# Predictions of a model fitted to DFT for possibly hypothetical materials (not simulated directly)

* amorphous Ta77Ba23 oxide: ML-r2SCAN+rVV10 (remark: a learned potential made the glass) ΔE<sub>f</sub> -3.15 eV atom⁻¹
* cubic Sn<sub>7</sub>Cu<sub>4</sub>Ba<sub>4</sub>Sb (F-43m): ML-PBEsol + SOC bulk resistivity at room temperature 75 μΩ-cm
* film of TiAl (101) on CaO (110) (rock salt structure): ML-r2SCAN+rVV10 with HSE06 band edges n-type Schottky barrier 1.32 eV
* hexagonal WC (10-10)/rhombohedral NaHF<sub>2</sub> (01-12): ML-r2SCAN+rVV10 with HSE06 band edges (remark: this method failed a lab check) n-type Schottky barrier 4.85 eV
* hexagonal copper scandium oxide (P6<sub>3</sub>/mmc), N<sub>O</sub>, in the growth that favours it most: ML-r2SCAN with HSE06 band edges (remark: further charges may be stable) formation energy with the Fermi level at midgap 3.14 eV
* monoclinic Sc<sub>4</sub>Y<sub>5</sub>Ge<sub>6</sub>N<sub>17</sub> (C2/m), Sn<sub>Sc</sub>: ML-DFT-HSE06 (remark: further charges may be stable) ε(+/0) − E<sub>v</sub> 2.73 eV
* tetragonal W<sub>2</sub>Hf<sub>2</sub>BaK<sub>3</sub>O<sub>12</sub> (P-4m2): ML-r2SCAN+rVV10 modulus of elasticity in shear 121 GPa
* orthorhombic Ti<sub>3</sub>Ge<sub>2</sub>Pt<sub>2</sub>Rh (Immm): ML-DFT-r2SCAN estimated VBM–CBM gap 0.00 eV